Estimated by a model fitted to DFT

Compound  Functional  Remark  Work of separation W_sep [J m⁻²]
tetragonal W₂B(101) on top of pyrochlore-type La₂Zr₂O₇(110)  ML-predicted r2SCAN+rVV10  this method failed a lab check: work of separation  1.52
cubic RuAl(100) on top of monoclinic Ir₄Si₅(001)  ML-predicted r2SCAN+rVV10  -  6.26
Fm-3m Au(110) on Fm-3m Rb2O(111)  ML-predicted r2SCAN+rVV10  this method failed a lab check: work of separation  0.75
Fm-3m Co2FeAl(110) on Fm-3m Ni(110)  ML-predicted r2SCAN+rVV10  -  4.12
Ba(110) on YF3(111) (β-YF3 structure)  ML-predicted r2SCAN+rVV10  this method failed a lab check: a work of adhesion's change between two substrates  0.75
delafossite PtCoO₂(011̄2) on top of hexagonal NbSe₂(0001)  ML-predicted r2SCAN+rVV10  -  0.97
LiF(110)–Pt₃Sn(111) interface  ML-predicted r2SCAN+rVV10  this method failed a lab check: a work of adhesion's change between two substrates  0.59
cubic Cu₃Au(110) on top of hexagonal Nb₃Te₄(101̄0)  ML-predicted r2SCAN+rVV10  -  1.76